Surrogate-model predictions

hexagonal La(0001)/monoclinic ZrTe₃(001) junction
functional: estimated r²SCAN+rVV10
ideal work of separation (W_sep): 2 J/m²

delafossite PtCoO₂(0001)/tetragonal TaO₂(101) junction
functional: estimated r²SCAN+rVV10
ideal work of separation (W_sep): 4.8 J/m²

Pmmn RuB2(100) on Pm-3m Ca3PN(110)
functional: estimated r²SCAN+rVV10
remark: this method failed a lab check: work of separation
ideal work of separation (W_sep): 1.4 J/m²

hexagonal SrAgP(0001)/cubic AlP(111)A junction
functional: estimated r²SCAN+rVV10
ideal work of separation (W_sep): 1.2 J/m²

P63/mcm Sc5Ge3(10-10) on F-43m VFeSb(110)
functional: estimated r²SCAN+rVV10
remark: this method failed a lab check: work of separation
ideal work of separation (W_sep): 3 J/m²

D0a TaNi₃(001)/monoclinic Ni₃Sn₄(100) junction
functional: estimated r²SCAN+rVV10
ideal work of separation (W_sep): 3.6 J/m²

cubic ScSb(100)/L12 ThRh₃(111) junction
functional: estimated r²SCAN+rVV10
ideal work of separation (W_sep): 2.4 J/m²

I4/mcm Pt3Ge(112) on Pnma CsPbBr3(010)
functional: estimated r²SCAN+rVV10
remark: this method failed a lab check: work of separation
ideal work of separation (W_sep): 0.8 J/m²

F-43m InAs(110) on Fm-3m SrS(100)
functional: estimated r²SCAN+rVV10
ideal work of separation (W_sep): 0.5 J/m²

cubic CoSi(110)/hexagonal Re(101̄0) junction
functional: estimated r²SCAN+rVV10
ideal work of separation (W_sep): 4.4 J/m²

I4/mcm V5Si3(100) on Pm-3m Ca3BiN(100)
functional: estimated r²SCAN+rVV10
remark: this method failed a lab check: work of separation
ideal work of separation (W_sep): 2.6 J/m²

tetragonal HfSiS(001)/tetragonal Ta₂B(001) junction
functional: estimated r²SCAN+rVV10
ideal work of separation (W_sep): 3 J/m²

fcc Ni(111)/hexagonal Tc(101̄1) junction
functional: estimated r²SCAN+rVV10
ideal work of separation (W_sep): 5.2 J/m²

hexagonal Cr₂AlC(101̄0)/ε-GaSe(0001) junction
functional: estimated r²SCAN+rVV10
remark: this method failed a lab check: work of separation
ideal work of separation (W_sep): 0.5 J/m²

CrB-type TaB(010)/B₂₇-TiB(101) junction
functional: estimated r²SCAN+rVV10
ideal work of separation (W_sep): 5 J/m²

hexagonal WSe₂(0001)/cubic LuNiSb(110) junction
functional: estimated r²SCAN+rVV10
ideal work of separation (W_sep): 0.6 J/m²